Estimated by a model fitted to DFT

With surrogate r2SCAN+rVV10, we obtain for Pm$\bar{3}$m YZn(110) grown on P4/mmm TiAl(110) a separation work of 2.45 J m⁻². Calculations on Im-3m Cr(100) on Fm-3m Ag(100) with surrogate r2SCAN+rVV10 yield a separation work of 2.95 J m⁻². Calculations on Fm$\bar{3}$m Ca(111) grown on Cmce Ga(100) with surrogate r2SCAN+rVV10 yield a separation work of 1.93 J m⁻². With surrogate r2SCAN+rVV10, we obtain for I4/mmm Mn$_2$Au(001) grown on Fm$\bar{3}$m Ir(110) a separation work of 5.08 J m⁻². With surrogate r2SCAN+rVV10, we obtain for Pm$\bar{3}$m AuZn(100) grown on Ccce AuSn$_4$(110) a separation work of 1.51 J m⁻². Calculations on Pm$\bar{3}$m YbIn(100) grown on Pm$\bar{3}$m Mg$_3$NF$_3$(100) with surrogate r2SCAN+rVV10 (remark: this method failed a lab check: work of separation) yield a separation work of 0.85 J m⁻². Calculations on I4/mmm MoSi2(101) on Im-3m Ta(110) with surrogate r2SCAN+rVV10 yield a separation work of 4.62 J m⁻². With surrogate r2SCAN+rVV10, we obtain for Fm$\bar{3}$m Pd(100) grown on P6$_3$/mmc AuSn(0001) a separation work of 3.12 J m⁻². Calculations on R$\bar{3}$m SmSI(0001) grown on Fm$\bar{3}$m PbSe(111) with surrogate r2SCAN+rVV10 yield a separation work of 0.26 J m⁻². Calculations on I4/mcm Co$_2$B(101) grown on Fm$\bar{3}$m Rh(110) with surrogate r2SCAN+rVV10 yield a separation work of 4.39 J m⁻². Calculations on In(101) on TiSi$_2$(010) (C49 structure) with surrogate r2SCAN+rVV10 (remark: this method has passed no lab check, and failed one on pairs that react) yield an ideal work of separation (W$_{sep}$) of 1.63 J m⁻². With surrogate r2SCAN+rVV10, we obtain for R32 Ni$_3$S$_2$(10$\bar{1}$1) grown on F$\bar{4}$3m GaSb(100) (remark: this method failed a lab check: work of separation) a separation work of 0.98 J m⁻². With surrogate r2SCAN+rVV10, we obtain for Fm$\bar{3}$m NiSi$_2$(111) grown on P$\bar{6}$2m Pt$_2$Ge(10$\bar{1}$1) a separation work of 3.05 J m⁻². With surrogate r2SCAN+rVV10, we obtain for Fd-3m LaMg2(110) on R-3m MoB2(10-11) a separation work of 3.63 J m⁻². With surrogate r2SCAN+rVV10, we obtain for CuZn(110) on W-terminated W$_2$B(001) (CuAl2 structure) (remark: this method has passed no lab check, and failed one on pairs that react) an ideal work of separation (W$_{sep}$) of 3.99 J m⁻². Calculations on Pm$\bar{3}$m VIr$_3$(100) grown on P4/mmm FePt(100) with surrogate r2SCAN+rVV10 yield a separation work of 5.6 J m⁻². With surrogate r2SCAN+rVV10, we obtain for Pnma Pt$_3$Ge$_2$(100) grown on P$\bar{3}$m1 Sb$_2$Te(0001) a separation work of 1.61 J m⁻². With surrogate r2SCAN+rVV10, we obtain for Fddd InOF(101) on Fm-3m GeTe(110) a separation work of 0.6 J m⁻². With surrogate r2SCAN+rVV10, we obtain for Fm$\bar{3}$m YP(100) grown on P$\bar{6}$2m SrP(10$\bar{1}$0) (remark: this method failed a lab check: work of separation) a separation work of 1.04 J m⁻². With surrogate r2SCAN+rVV10, we obtain for Fm-3m ZrN(100) on P6322 Ni3N(0001) a separation work of 3.25 J m⁻². With surrogate r2SCAN+rVV10, we obtain for Pm$\bar{3}$m LuPd(110) grown on I4/mcm Ni$_2$B(101) a separation work of 3.95 J m⁻². With surrogate r2SCAN+rVV10, we obtain for I4/mcm Zr$_2$Ni(110) grown on Im$\bar{3}$m Ra(110) a separation work of 1.39 J m⁻². Calculations on P2$_1$3 OsSi(100) grown on Fm$\bar{3}$m GeTe(100) with surrogate r2SCAN+rVV10 yield a separation work of 2.23 J m⁻². Calculations on I4$_1$/a BaAu$_2$O$_4$(100) grown on I4$_1$/a SrAu$_2$O$_4$(100) with surrogate r2SCAN+rVV10 yield a separation work of 2.91 J m⁻².